Output of a DFT surrogate (not first-principles results)

When Al4GeSiP4 in Pmn21 is calculated with ML-DFT-HSE06, the predicted band gap is 1.68 eV.
When tetragonal ZrSiO4(110) on top of hexagonal BaNiO3(11-20), fit 2 is calculated with ML-r2SCAN+rVV10 with HSE06 band edges, the valence offset (film less substrate) is -0.28 eV.
When the In0.5Al0.0625Ga0.4375As/Ge0.6875Si0.3125 interface, strained to Si0.75Ge0.25 (110) is calculated with ML-HSE06 + SOC (remark: this method failed a lab check), the hole barrier from the first layer into the second is -0.05 eV.
We ran ML-DFT-r2SCAN on a (0 1 1)-oriented surface of Pd2PtMg intermetallic in Pmma and found that its surface energy is 1.61 J/m².